Estimates from a network trained on simulations

Within ML-r2SCAN meta-GGA, CaAu3As in I4mm is found to have an interband ε2 at 0.75 eV of 22. SrTaCr4 in F-43m was studied in ML-r2SCAN meta-GGA, where its interband ε2 at 0.75 eV equals 49. SrLa4Ru4 in I4/m was studied in ML-r2SCAN meta-GGA, where its interband ε2 at 0.75 eV equals 35. Within ML-r2SCAN meta-GGA, Al4GaNi9PtRh in Cmm2 is found to have an interband ε2 at 0.75 eV of 58.